- Hg<sub>3</sub>GaZn<sub>3</sub>PSe<sub>10</sub> in No. 1: ML-r2SCAN + SOC conduction-band spin-splitting coefficient α 0.1171 eV Å
- RuW6Pd in P4/mmm: ML-r2SCAN meta-GGA DOS at E<sub>F</sub> 0.602 per eV per atom
- AuOs2Ag2 in C2/m: ML-r2SCAN meta-GGA ρ 16.2 g/cm3
- GdFTe in No. 187: ML-r2SCAN meta-GGA ab-plane effective electron mass 1.17 m_0